Estimates for ideal, clean interfaces

1. CaTiO3 (010) deposited on BaI2 (100): ML-r2SCAN+rVV10 work of separation 0.35 J/m²
2. FeRh (100) deposited on CaTi2O4 (001): ML-r2SCAN+rVV10 work of separation 2.64 J/m²